Estimates, from a fitted model

# ML-estimated band gap [eV]; ML-estimated highest optical phonon frequency [cm⁻¹]; ML-estimated thermal expansion coefficient [×10⁻⁶ K⁻¹]; ML-estimated enthalpy of formation [eV/atom]; ML-estimated Young's modulus [GPa]
K0.5Sc0.5Cu3S2 = 1.26 341 20.8 -0.75 75
Ag2BeGe0.99Sn0.01Se4 = 1.98 481 7.1 -0.40 53
PtS0.6O1.4 = 1.74 762 8.0 -0.72 90
CeP5Si3 = 1.18 532 8.2 -0.62 100
Fe0.1Ga0.9P3H2O10 = 3.82 2267 11.3 -2.14 80
Cl1.4I0.6O7 = 4.14 1343 42.2 -0.10 21
Hg0.2Zn0.8NiCr4S8 = 1.00 400 8.9 -0.85 100
Cs2AgPS4 = 2.77 613 26.9 -0.93 19
Sr3Ta3Si3N11 = 2.75 1066 7.3 -1.34 200
terbium(III) hydride = 2.51 1524 13.2 -0.63 130
OsCoSb6 = 0.27 258 9.2 -0.16 140
AgYO2 = 3.69 599 4.8 -2.53 90
F = 6.13 1108 44.1 -0.22 9
YRbSiS4 (P21) = 3.67 554 18.2 -1.67 38
NaAl(SeO3)2 = 5.68 900 20.8 -1.80 90
Al0.1Fe1.9GeO5 = 2.49 854 7.1 -1.83 160